Machine-learning estimates, not calculations

With ML-predicted HSE06, we obtain for Br migration by the interstitial mechanism in GaN [P63mc] (wurtzite, charge +3) a migration barrier of 1.53 eV.
With ML-estimated r2SCAN, we obtain for germanium hopping between interstitial positions in ZnTe (neutral charge state) a migration barrier of 0.56 eV.
With ML-predicted HSE06, we obtain for a hafnium-on-lanthanum substitution complexed with nitrogen at an interstitial site (Hf_{La}–N_{i}) in A-La2O3 a binding energy (positive if they attract) (Hf_La(+1) + N_i(+2) → Hf_La–N_i(+3)) of 0.36 eV.
With ML-r2SCAN, we obtain for diffusion of titanium-site rhenium via titanium vacancies in rock-salt TiC [No. 225] a migration barrier of 5.28 eV.